Values estimated by a neural network for known or invented materials (not first-principles results):

When SrAlSiS glass (atomic ratio Sr:Al:Si:S = 38:11:13:38) is calculated with ML-r2SCAN+rVV10 (remark: a learned potential made the glass), the density (d) is 3.57 g/cm³.

We ran ML-r2SCAN+rVV10 on Al–Sc–Zr–O–N glass (33.6 at.% Al, 6.5 at.% Sc, 3.5 at.% Zr, 35 at.% O and 21.4 at.% N) (remark: a learned potential made the glass) and found that its density (d) is 3.45 g/cm³.

We ran ML-r2SCAN+rVV10 on In24.5Ga11.9Mg4.5O59.1 glass (remark: a learned potential made the glass) and found that its density (d) is 6.14 g/cm³.

When glassy FeCoBP (atomic ratio Fe:Co:B:P = 38:31:21:10) is calculated with ML-r2SCAN (remark: a learned potential made the glass), the density (d) is 7.38 g/cm³.

We ran ML-r2SCAN+rVV10 on amorphous Si56Ba35Al9 oxide (remark: a learned potential made the glass) and found that its density (d) is 3.73 g/cm³.

When GeSbSe glass (atomic ratio Ge:Sb:Se = 28:8:64) is calculated with ML-r2SCAN+rVV10 (remark: a learned potential made the glass), the density (d) is 4.39 g/cm³.

We ran ML-r2SCAN+rVV10 on Hf–B–O–N glass (18.8 at.% Hf, 18.1 at.% B, 60 at.% O and 3.2 at.% N) (remark: a learned potential made the glass) and found that its density (d) is 6.41 g/cm³.

We ran ML-r2SCAN+rVV10 on Sr–La–O–N glass (44.8 at.% Sr, 7.3 at.% La, 32.1 at.% O and 15.8 at.% N) (remark: a learned potential made the glass) and found that its density (d) is 4.46 g/cm³.

We ran ML-r2SCAN+rVV10 on Al–Si–O–N glass (35.6 at.% Al, 6.3 at.% Si, 42.4 at.% O and 15.7 at.% N) (remark: a learned potential made the glass) and found that its density (d) is 3.08 g/cm³.

We ran ML-r2SCAN+rVV10 on amorphous Si32Zn30Sn22In16 oxide (remark: a learned potential made the glass) and found that its density (d) is 4.94 g/cm³.

We ran ML-r2SCAN+rVV10 on amorphous Te70Ni30 oxynitride with 76% N (remark: a learned potential made the glass) and found that its density (d) is 4.92 g/cm³.

When Hf14.4Al11.9Si7.4Ta1.4O64.9 glass is calculated with ML-r2SCAN+rVV10 (remark: a learned potential made the glass), the density (d) is 6.01 g/cm³.